Estimates, from a fitted model

# ML-estimated lattice thermal conductivity κ_L [W/(m K)]
SrSnP₂ is 3.82
Ti5CuSb3 is 4.86
Mg₂SiSnP₄ is 11.2
Nb₀.₂₁₅Ni₀.₆₄₅CoSb is 4.06
V₂Ge₃As₃ is 7.0
manganese disilicide is 11.6
Cu0.0098Rb0.0002Bi2S3 is 1.02
Pb₀.₈₅Sn₀.₁₅S is 0.82
EuSr₂Sb₂ is 1.57
CeGe₂Au is 2.22
I-43d HgS4Sm2 is 1.49
K₂Li₂AgRhS₄ is 1.68
Li₀.₂₉₁Na₀.₀₀₉TaS₂ is 3.62
P3̄m1 EuBe₂Sb₂ is 6.7
Sr₃KBi₅ is 0.67
ZrZnAs is 4.78
CoSb2S4 is 2.11
BaSb₂Cu is 1.88
Cu₀.₀₁Bi₁.₉₉As₀.₀₁Se₃ is 0.80
F4̄3m Nb₀.₇₆₅Dy₀.₀₈₅CoSb is 3.11
ScGe2Bi7Te14 is 0.54
Ge0.1Sb2Te0.9Ru is 1.33
Nb₀.₈₅CoAs₀.₉₈Bi₀.₀₂ is 5.4
CaGa2Si2 is 6.7